{"compound": "Mn dissolved in Ag at 500 K", "method": "ML-r2SCAN", "free energy of segregation to grain boundaries [eV]": 0.0}
{"compound": "I dissolved in Cu at 450 K", "method": "ML-r2SCAN", "free energy of segregation to grain boundaries [eV]": -1.3}
{"compound": "Li in Pd at 550 K", "method": "ML-r2SCAN", "free energy of segregation to grain boundaries [eV]": 0.0}
{"compound": "Sn dissolved in Au at 900 K", "method": "ML-r2SCAN", "free energy of segregation to grain boundaries [eV]": -0.3}
{"compound": "La dissolved in Ag at 550 K", "method": "ML-r2SCAN", "free energy of segregation to grain boundaries [eV]": -0.9}
{"compound": "V in Al at 600 K", "method": "ML-r2SCAN", "free energy of segregation to grain boundaries [eV]": -0.2}
{"compound": "Co dissolved in Mo at 500 K", "method": "ML-r2SCAN", "free energy of segregation to grain boundaries [eV]": -1.1}
{"compound": "F dissolved in Ag at 800 K", "method": "ML-r2SCAN", "free energy of segregation to grain boundaries [eV]": -0.6}
{"compound": "Zn dissolved in Ta at 400 K", "method": "ML-r2SCAN", "free energy of segregation to grain boundaries [eV]": -0.8}
{"compound": "Ga dissolved in Co at 600 K", "method": "ML-r2SCAN", "free energy of segregation to grain boundaries [eV]": -0.2}
{"compound": "La in Ta at 600 K", "method": "ML-r2SCAN", "free energy of segregation to grain boundaries [eV]": -1.3}
{"compound": "Al dissolved in W at 900 K", "method": "ML-r2SCAN", "free energy of segregation to grain boundaries [eV]": -0.5}
{"compound": "As dissolved in Mo at 550 K", "method": "ML-r2SCAN", "free energy of segregation to grain boundaries [eV]": -1.2}
{"compound": "Ga dissolved in Al at 500 K", "method": "ML-r2SCAN", "free energy of segregation to grain boundaries [eV]": -0.2}
{"compound": "O in Ag at 900 K", "method": "ML-r2SCAN", "free energy of segregation to grain boundaries [eV]": -0.3}
{"compound": "O dissolved in Al at 550 K", "method": "ML-r2SCAN", "free energy of segregation to grain boundaries [eV]": -0.3}